Machine-learning estimates, not calculations

I4/mmm Pt2Si(100) on R-3c NaNO3(11-20) by estimated r2SCAN+rVV10 (remark: this method failed a lab check: work of separation) → W$_{sep}$ 0.5 J/m2
Im-3m Ta(110) on top of P6$_3$/mmc Zr$_2$InN(0001) by estimated r2SCAN+rVV10 → W$_{sep}$ 4.22 J/m2
Pm-3m TlCl(110) on top of Fm-3m RbBr(100) by estimated r2SCAN+rVV10 → W$_{sep}$ 0.27 J/m2
P6$_3$/mcm Hf$_5$Ge$_3$(10-11) on top of I4/mcm Ta$_2$Ni(101) by estimated r2SCAN+rVV10 → W$_{sep}$ 4.09 J/m2
P6$_3$/mmc Tc(0001) on top of C2/c SrAl$_4$O$_7$(100) by estimated r2SCAN+rVV10 (remark: this method failed a lab check: work of separation) → W$_{sep}$ 1.07 J/m2
Fm-3m Au(111) on Ama2 Sr2SnS4(010) by estimated r2SCAN+rVV10 (remark: this method failed a lab check: work of separation) → W$_{sep}$ 0.62 J/m2
P4$_2$/mnm GeO$_2$(101) on top of P2$_1$2$_1$2$_1$ GeF$_2$(101) by estimated r2SCAN+rVV10 → W$_{sep}$ 0.8 J/m2
Pm-3m YPd$_3$(111) on top of Pm-3m AuZn(111) by estimated r2SCAN+rVV10 → W$_{sep}$ 2.72 J/m2
P42/nmc Nb4O5(100) on Pm-3m TiIr3(110) by estimated r2SCAN+rVV10 → W$_{sep}$ 4.6 J/m2
Ir(001) on a Ca-terminated CaSnO$_3$(010) substrate by estimated r2SCAN+rVV10 (remark: this method failed a lab check: a work of adhesion's change between two substrates) → W$_{sep}$ 1.37 J/m2
Cmcm ZrSi$_2$(010) on top of Pm-3m LuMg(111) by estimated r2SCAN+rVV10 → W$_{sep}$ 3.23 J/m2
Zr(0001) on a LaInO$_3$(100) substrate by estimated r2SCAN+rVV10 (remark: this method failed a lab check: a work of adhesion's change between two substrates) → W$_{sep}$ 3.48 J/m2